Surrogate-model predictions

Compound  Symmetry  System  Theory  Result
θ-Al2O3  -  Ca_Al substitutional defect and Zn occupying one Al site on neighbouring sites  ML-HSE06  binding energy (Fermi level at mid-gap) -0.49 eV
hexagonal GaN  -  Ge_Ga substitutional defect paired with one Zn atom in place of a host Ga atom at nearest-neighbour distance  surrogate HSE06  binding energy (Fermi level at the conduction band's bottom) 0.52 eV
monoclinic ZrO2  -  interstitial Cr next to interstitial Li  surrogate HSE06  defect-pair binding energy for Cr_i(-1) + Li_i(+1) → Cr_i–Li_i(0) 0.51 eV
3C-SiC  -  Ag on Si's site next to O on C's site  ML-predicted HSE06  pair binding energy (Ag_Si(-2) + O_C(+1) → Ag_Si–O_C(-1)) 4.29 eV
baddeleyite-type HfO2  -  Li occupying one Hf site immediately neighbouring one F atom in place of a host O atom  ML-estimated HSE06  Fermi-level-dependent binding energy at the conduction band's bottom 1.23 eV
wurtzite AlN  -  single Li interstitial adjacent to Fe occupying one Al site  surrogate HSE06  binding energy (positive if they attract) (Fe_Al(-1) + Li_i(+1) + e⁻ → Fe_Al–Li_i(-1)) 1.16 eV
silicon  -  1NN complex of the Mn_i defect with the Mn interstitial  ML-HSE06  binding energy of the complex formed via Mn_i(+1) + Mn_i(+1) → Mn_i–Mn_i(+2) 0.77 eV
beta-Si3N4  P63/m  nearest-neighbour pair of Cd substituting for Si and one Si atom in place of a host N atom  ML-estimated HSE06  binding energy with pair and constituents neutral 6.06 eV
zinc-blende GaAs  -  V_Ga-F_i pair  ML-estimated HSE06  binding energy (positive if they attract) (v_Ga(0) + F_i(-1) → v_Ga–F_i(-1)) 1.15 eV
crystalline InGaZnO4, with Ga and Zn ordered in rows  -  Nb on Zn's site next to interstitial Cr  surrogate HSE06  binding energy (Fermi level at the conduction band's bottom) 0.57 eV
bixbyite In2O3  Ia-3  Al_In substitution next to sulfur replacing an oxygen atom  estimated HSE06  binding energy (attraction positive) for Al_In(0) + S_O(0) → Al_In–S_O(0) 0.32 eV
monoclinic Ga2O3  -  interstitial Co next to interstitial Cu  surrogate HSE06  binding energy of the 0 complex 0.86 eV
zinc-blende GaP  -  one Mn atom in an interstitial position directly beside Ti at a site normally held by Ga  ML-estimated HSE06  binding energy when E_F lies at mid-gap 0.56 eV